Surrogate-model predictions

Q: What does ML-r2SCAN+rVV10 give for TaB(001) (Cmcm) grown on BaNb4O6(100) (P4/mmm)?
A: The work of separation is 3.83 J m-2.

Q: What does ML-r2SCAN+rVV10 give for Au(110) (Fm-3m) grown on SrBiO3(010) (P21/c) (remark: this method failed a lab check: work of separation)?
A: The work of separation is 1.34 J m-2.

Q: What does ML-r2SCAN+rVV10 give for YGe3(001) (Cmcm) grown on Zr(0001) (P63/mmc)?
A: The work of separation is 3.09 J m-2.

Task: estimate the ML-r2SCAN+rVV10 result for NbC(100) (Fm-3m) grown on Pt3Si(10-1) (C2/m).
Answer: work of separation 2.35 J m-2

Task: estimate the ML-r2SCAN+rVV10 result for CoSn(0001) (P6/mmm) grown on Hf2S(10-10) (P63/mmc).
Answer: work of separation 3.05 J m-2

Task: estimate the ML-r2SCAN+rVV10 result for I4/mmm TiGa3(001) on Fm-3m Ir2P(100).
Answer: work of separation 6.3 J m-2

Task: estimate the ML-r2SCAN+rVV10 result for CoGa(110) (Pm-3m) grown on HfTe3(001) (P21/m).
Answer: work of separation 1.55 J m-2

Q: What does ML-r2SCAN+rVV10 give for K2Se3(110) (Cmc21) grown on AlGaN2(010) (Pmc21) [wurtzite (10-10)]?
A: The work of separation is 0.63 J m-2.

Task: estimate the ML-r2SCAN+rVV10 result for CoPt(100) (P4/mmm) grown on Hf2Te(001) (C2/m).
Answer: work of separation 2.87 J m-2

Task: estimate the ML-r2SCAN+rVV10 result for V6Si5(010) (Ibam) grown on XeIF7(001) (I4/m) (remark: this method failed a lab check: work of separation).
Answer: work of separation 2.25 J m-2

Q: What does ML-r2SCAN+rVV10 give for MnSb(10-11) (P63/mmc) grown on MgV2O6(001) (C2/m) (remark: this method failed a lab check: work of separation)?
A: The work of separation is 0.94 J m-2.

Task: estimate the ML-r2SCAN+rVV10 result for TbZn(100) (Pm-3m) grown on Tl(0001) (P63/mmc).
Answer: work of separation 2.06 J m-2

Q: What does ML-r2SCAN+rVV10 give for NaCl(100) (Fm-3m) grown on LaOBr(001) (P4/nmm)?
A: The work of separation is 0.14 J m-2.

Task: estimate the ML-r2SCAN+rVV10 result for LaTe(100) (Fm-3m) grown on Co(0001) (P63/mmc).
Answer: work of separation 1.99 J m-2

Q: What does ML-r2SCAN+rVV10 give for RbSmSe2(0001) (R-3m) grown on RbLuO2(0001) (R-3m)?
A: The work of separation is 0.48 J m-2.

Task: estimate the ML-r2SCAN+rVV10 result for ZrIr3(111) (Pm-3m) grown on MoSi2(001) (I4/mmm).
Answer: work of separation 4.4 J m-2